Predictions of a model fitted to DFT for real and hypothetical materials:

With ML-r2SCAN, we obtain for amorphous Ti41Sc32Y27 oxide (remark: a learned potential made the glass) a per-atom formation energy of -3.26 eV atom⁻¹.

Calculations on Cs3MgBiNaTe3 (P21) with ML-r2SCAN yield a G of 5.8 GPa.

With ML-r2SCAN, we obtain for CaLaB5O10 (P21/c) a G of 67 GPa.

Calculations on the Al0.5In0.5As/In0.4375Al0.5625As0.875Sb0.125 interface (substrate: In0.3125Ga0.6875Sb(001)) with ML-HSE06+SOC (remark: this method failed a lab check) yield a VBO (first layer relative to the second layer) of -0.09 eV.

Calculations on the (001) surface of ZrMo2Mn2Ru4Zn2Sb (I4/mmm) with ML-r2SCAN yield a surface formation energy of 1.59 J m⁻².

Calculations on a N-for-Se substitution in orthorhombic LiInSe2 with ML-HSE06 (remark: further charges may be stable) yield a trap level E_t − E_v (0/-) of 0.85 eV.

Calculations on the (0001) surface plane of TbCuIn (P-62m) with ML-r2SCAN yield a surface formation energy of 1.40 J m⁻².

Calculations on VMoN (P4/nmm) with ML-r2SCAN yield a ρ(300 K) of 12.7 micro-ohm cm.

Calculations on a NiLa/a-ZrO2 stack, with 4.5 O/nm² at the interface with ML-r2SCAN (remark: a learned potential made the glass) yield an unrelaxed interfacial separation energy per unit area of 3.64 J m⁻².

With ML-r2SCAN, we obtain for Ca6B3SbAs2N12 (C2/c) an estimated band-gap energy of 2.83 eV.

With ML-r2SCAN+rVV10, we obtain for In4Sn2TeSe (C2/m) an estimated band-gap energy of 0.00 eV.

With ML-r2SCAN+rVV10, we obtain for amorphous Ga41Te45S14 (remark: a learned potential made the glass) an energy of formation ΔE_f of -0.36 eV atom⁻¹.

Calculations on Au(001) on W2C(111) (ζ-Fe2N structure) with ML-r2SCAN+rVV10 (remark: this method failed a lab check) yield an ideal work of separation (W_sep) of 3.05 J m⁻².

With ML-r2SCAN, we obtain for AgCO2 (P21/c) an α_V/3 at 300 K of 17.2 ×10⁻⁶ K⁻¹.

Calculations on Zr7Nb8In2B3Rh9 (Pm-3m) with ML-r2SCAN yield a ρ(300 K) of 86 micro-ohm cm.

With ML-r2SCAN+rVV10, we obtain for amorphous 65.3Al2O3–34.7MgO (mol%) (remark: a learned potential made the glass) a Young's modulus of 147 GPa.